Surrogate-model predictions

| Crystal | Symmetry | System | Functional | Remark | Result |
|---|---|---|---|---|---|
| beta-Ga2O3 | - | Zn on Ga's site next to interstitial O | ML-HSE06 | shallow levels aren't counted | E(+2/+1) − E_VBM 0.46 eV |
| c-BN | - | substitutional Y on the B site next to the In-on-B substitution | estimated HSE06 | - | charge-neutral pair binding energy -0.1 eV |
| SiC | P63mc | Ni interstitial [+1], 4H | ML-estimated r2SCAN | - | migration energy 1.61 eV |
| wurtzite GaN | P63mc | Na_i defect in the first coordination shell of substitutional Mn on the Ga site | ML-estimated HSE06 | - | binding energy evaluated at the conduction band's bottom 0.67 eV |
| beta-Si3N4 | - | As in place of one N atom paired with Hf at a Si site | ML-predicted HSE06 | - | pair binding energy at total charge +2 0.81 eV |
| orthorhombic Si2N2O | - | C_O substitutional defect immediately neighbouring the Li-on-Si substitution | ML-estimated HSE06 | shallow levels aren't counted | position of the -1/-2 level above the VBM 3.57 eV |
| zinc-blende GaAs | F-43m | complex of a W atom occupying a Ga site and an extra, interstitial Cl atom | ML-HSE06 | - | fixed-charge binding energy (q = +1) 0.96 eV |
| monoclinic ZrO2 | - | complex of Te on the O site and a K atom at an interstitial site | ML-estimated HSE06 | shallow levels aren't counted | transition level below conduction band (+3/+1) 3.46 eV |
| α-Al2O3 | R-3c | Li_Al-O_Al complex | estimated HSE06 | shallow levels aren't counted | transition level above valence band (-6/-7) 7.99 eV |
| monoclinic HfO2 | - | As on Hf's site next to Se on O's site | ML-predicted HSE06 | - | binding energy (positive if they attract) (As_Hf(+1) + Se_O(+6) → As_Hf–Se_O(+7)) -0.4 eV |
| cubic In2O3 | - | one S atom in place of a host O atom immediately neighbouring S occupying one O site | estimated HSE06 | - | defect-pair binding energy for S_O(+2) + S_O(+4) → S_O–S_O(+6) -0.95 eV |
| InGaAs2 | P-4m2 | diffusing Zn interstitials, q = 0, ordered zinc-blende | surrogate r2SCAN | - | migration barrier 0.57 eV |
| wurtzite AlN | - | extra, interstitial Be atom beside La in place of one Al atom | surrogate HSE06 | shallow levels aren't counted | +2/0 level relative to the VBM 3.93 eV |
| GeO2 | P42/mnm | mobile interstitial Mo with charge +4, rutile | estimated r2SCAN | - | kinetic barrier to long-range diffusion 1.83 eV |
| wurtzite ZnO | - | P_Zn-Ni_i pair | ML-HSE06 | shallow levels aren't counted | depth of the +3/+2 level below the CBM 0.94 eV |
| HfZrO4 | Pc | single F interstitial adjacent to the Mg-on-Hf substitution, an ordered alloy | estimated HSE06 | - | stabilization energy of the pair in Mg_Hf(-1) + F_i(0) → Mg_Hf–F_i(-1) 1.39 eV |
| germanium | - | 1NN complex of the In-on-Ge substitution with an interstitial Fe atom | surrogate HSE06 | - | energy released by the reaction In_Ge(-1) + Fe_i(+1) + h⁺ → In_Ge–Fe_i(+1) 0.47 eV |
| SiGe, ordered as zinc blende (the real alloy is random) | - | Be_Ge-Ga_Si pair | surrogate HSE06 | shallow levels aren't counted | ε(-1/-2) − E_V 0.21 eV |
| diamond cubic Si | - | interstitial Co beside a C_i interstitial | ML-estimated HSE06 | shallow levels aren't counted | (0/-1) level measured from the valence band maximum 0.87 eV |
| bulk 2H-WSe2 | - | nearest-neighbor pair of substitutional rhenium on the tungsten sublattice and an Al_W substitution | ML-predicted HSE06 | shallow levels aren't counted | (0/-1) level measured from the valence band maximum 0.14 eV |
| bixbyite Y2O3 | - | Be atom occupying an Y site paired with F on the O site | ML-HSE06 | - | binding energy (positive if they attract) (between neutral defects) 4.76 eV |
| MgO | Fm-3m | substitutional N on the O site directly beside one Sb atom in place of a host Mg atom | ML-estimated HSE06 | shallow levels aren't counted | -1/-2 level relative to the VBM 6.1 eV |
| cubic diamond (C) | - | Ga on C's site next to Si on C's site | ML-predicted HSE06 | - | binding energy (positive if they attract) (between neutral defects) -0.99 eV |
| 3C-GaP | - | O substituting for P and Na at an interstitial site side by side | ML-estimated HSE06 | shallow levels aren't counted | ε(+2/0) − E_V 0.82 eV |